Estimates for ideal, clean interfaces

{"formula": "Im-3m Mo(111) on Pnma CaTiO3(010)", "xc": "surrogate r2SCAN+rVV10", "remark": "this method failed a lab check: work of separation", "work of separation W_sep [J m⁻²]": 2.41}
{"formula": "β-YF3-structured YF3(001) with an Al(001) overlayer", "xc": "surrogate r2SCAN+rVV10", "remark": "this method failed a lab check: a work of adhesion's change between two substrates", "work of separation W_sep [J m⁻²]": 0.56}
{"formula": "HoMg(100)/CoPt(101) stack", "xc": "surrogate r2SCAN+rVV10", "work of separation W_sep [J m⁻²]": 3.79}
{"formula": "Ag2F(10-10)/IrO2(101) stack", "xc": "surrogate r2SCAN+rVV10", "work of separation W_sep [J m⁻²]": 1.43}
{"formula": "I4/mmm Gd2BiO2(103) on P-3m1 MgBe2N2(0001)", "xc": "surrogate r2SCAN+rVV10", "remark": "this method failed a lab check: work of separation", "work of separation W_sep [J m⁻²]": 0.78}
{"formula": "ZnO(0001)A/YOF(0001) stack", "xc": "surrogate r2SCAN+rVV10", "work of separation W_sep [J m⁻²]": 1.02}
{"formula": "SrTiO3(100)/RuAs2(101) stack", "xc": "surrogate r2SCAN+rVV10", "work of separation W_sep [J m⁻²]": 1.07}
{"formula": "KNiF3(100)/Pb2ZrTiO6(110) [perovskite (100)] stack", "xc": "surrogate r2SCAN+rVV10", "work of separation W_sep [J m⁻²]": 1.72}
{"formula": "YbHg(100)/Cu(100) stack", "xc": "surrogate r2SCAN+rVV10", "work of separation W_sep [J m⁻²]": 2.65}
{"formula": "Cd(0001)/Gd2BiO2(101) stack", "xc": "surrogate r2SCAN+rVV10", "work of separation W_sep [J m⁻²]": 0.61}
{"formula": "P63/mmc Hf(0001) on I-42d CuInSe2(101)", "xc": "surrogate r2SCAN+rVV10", "remark": "this method failed a lab check: work of separation", "work of separation W_sep [J m⁻²]": 2.92}
{"formula": "R-3c LaAlO3(10-14) on Pnma GdGaO3(001)", "xc": "surrogate r2SCAN+rVV10", "work of separation W_sep [J m⁻²]": 3.68}